Estimates for ideal, clean interfaces

Task: estimate the ML-r2SCAN+rVV10 result for an orthorhombic dicobalt silicide (001)/cubic platinum (100) junction.
Answer: W_sep 4.6 J/m^2

Q: What does ML-r2SCAN+rVV10 give for the La-terminated X1 oxyorthosilicate-type lanthanum oxyorthosilicate (010)/nickel monoaluminide (110) interface (remark: this method failed a lab check: a work of adhesion's change between two substrates)?
A: The W_sep is 1.5 J/m^2.

Q: What does ML-r2SCAN+rVV10 give for a cubic TmTl (100)/tetragonal copper zinc germanium sulfide (001) junction (remark: this method failed a lab check: work of separation)?
A: The W_sep is 3.4 J/m^2.

Task: estimate the ML-r2SCAN+rVV10 result for a tetragonal strontium tungstate (001)/tetragonal Ba₂HfS₄ (001) junction.
Answer: W_sep 0.5 J/m^2

Q: What does ML-r2SCAN+rVV10 give for a cubic terbium monotelluride (100)/tetragonal Ba₂ZnN₂ (101) junction (remark: this method failed a lab check: work of separation)?
A: The W_sep is 0.8 J/m^2.

Q: What does ML-r2SCAN+rVV10 give for a cubic sodium iodide (110)/cubic barium selenide (100) junction?
A: The W_sep is 0.3 J/m^2.

Task: estimate the ML-r2SCAN+rVV10 result for F-43m BN(100) on Pnma Sr3SiO(010).
Answer: W_sep 2.5 J/m^2

Task: estimate the ML-r2SCAN+rVV10 result for a hexagonal niobium diboride (0001)/hexagonal Y₅Si₃ (0001) junction.
Answer: W_sep 3.5 J/m^2

Task: estimate the ML-r2SCAN+rVV10 result for P63/mmc MnSb(10-10) on R-3 ZnPtF6(12-32) (remark: this method failed a lab check: work of separation).
Answer: W_sep 1.4 J/m^2

Task: estimate the ML-r2SCAN+rVV10 result for a cubic thallium bromide (100)/tetragonal zirconium germanate (001) junction.
Answer: W_sep 0.2 J/m^2

Q: What does ML-r2SCAN+rVV10 give for a tetragonal tantalum arsenide (101)/orthorhombic potassium cuprate(III) (110) junction (remark: this method failed a lab check: work of separation)?
A: The W_sep is 1.8 J/m^2.

Task: estimate the ML-r2SCAN+rVV10 result for a titanium disilicide (010) [Fddd]/rhombohedral bismuth triiodide (01-12) junction (remark: this method failed a lab check: work of separation).
Answer: W_sep 0.9 J/m^2

Task: estimate the ML-r2SCAN+rVV10 result for an orthorhombic MgTe₂O₅ (001)/cubic cesium bromide (110) junction.
Answer: W_sep 0.3 J/m^2

Q: What does ML-r2SCAN+rVV10 give for an orthorhombic gallium (111)/cubic TmTl (110) junction?
A: The W_sep is 1.9 J/m^2.

Task: estimate the ML-r2SCAN+rVV10 result for a tetragonal zinc fluoride (101)/rhombohedral lithium cobalt oxide (0001) junction.
Answer: W_sep 1 J/m^2

Task: estimate the ML-r2SCAN+rVV10 result for the lithium niobate-type lithium niobate (11−20)/lanthanum (001) interface (remark: this method failed a lab check: a work of adhesion's change between two substrates).
Answer: W_sep 1.8 J/m^2

Task: estimate the ML-r2SCAN+rVV10 result for Pm-3m TiRu(111) on P6222 TaGe2(0001).
Answer: W_sep 4.3 J/m^2

Task: estimate the ML-r2SCAN+rVV10 result for P6/mmm ThIr5(0001) on Fm-3m Cu(111).
Answer: W_sep 4.1 J/m^2

Q: What does ML-r2SCAN+rVV10 give for a tantalum nitride (11-20) [P-62m]/rhombohedral nickel chloride (0001) junction (remark: this method failed a lab check: work of separation)?
A: The W_sep is 0.3 J/m^2.

Task: estimate the ML-r2SCAN+rVV10 result for a cubic Mo₃Ge (100)/tetragonal indium bismuthide (001) junction.
Answer: W_sep 2.1 J/m^2

Q: What does ML-r2SCAN+rVV10 give for a cubic ScNi₂ (100)/hexagonal yttrium disilicide (11-20) junction?
A: The W_sep is 2.9 J/m^2.

Task: estimate the ML-r2SCAN+rVV10 result for a cubic nickel (100)/cubic lead selenide (100) junction (remark: this method failed a lab check: work of separation).
Answer: W_sep 2 J/m^2

Q: What does ML-r2SCAN+rVV10 give for a cubic lithium selenide (111)/cubic indium phosphide (111)B junction?
A: The W_sep is 0.7 J/m^2.

Task: estimate the ML-r2SCAN+rVV10 result for a tetragonal barium calcium tungstate (112)/cubic gallium arsenide (110) junction.
Answer: W_sep 1 J/m^2